Surrogate-model predictions for possibly hypothetical materials:

K$_2$CoGeO$_4$ in Pmn2$_1$ by ML-r2SCAN+U, with HSE06's ε∞ => static dielectric constant 6.9
Ni$_3$Pd$_{13}$Te$_2$ in C2/m by ML-DFT-r2SCAN => bulk modulus 155 GPa